Machine-learning estimates, not calculations

{"formula": "monoclinic HfO2", "sg": "P21/c", "case": "Se_O-N_i pair", "xc": "surrogate HSE06", "remark": "shallow levels aren't counted", "ε(+4/+3) referenced to the valence band edge [eV]": 1.14}
{"formula": "alpha-Al2O3", "case": "Si_Al-Na_i pair", "xc": "ML-estimated HSE06", "remark": "shallow levels aren't counted", "+2/0 ionization level above the VBM [eV]": 6.19}
{"formula": "4H-SiC", "sg": "P63mc", "case": "Ca on C's site next to vanadium (V, which isn't a vacancy) on C's site", "xc": "ML-DFT-HSE06", "remark": "shallow levels aren't counted", "transition level ε(−2/−1) measured from the VBM [eV]": 2.93}
{"formula": "crystalline InGaZnO4, with Ga and Zn ordered in rows", "case": "V_Ga defect with a single Cd atom replacing Zn as its nearest neighbour", "xc": "ML-predicted HSE06", "remark": "shallow levels aren't counted", "thermodynamic -2/-3 level above the valence band [eV]": 1.74}
{"formula": "wurtzite GaN", "case": "substitutional Mo on the Ga site paired with an extra Li atom between lattice sites at nearest-neighbour distance", "xc": "estimated HSE06", "remark": "shallow levels aren't counted", "transition level above valence band (+2/+1) [eV]": 1.98}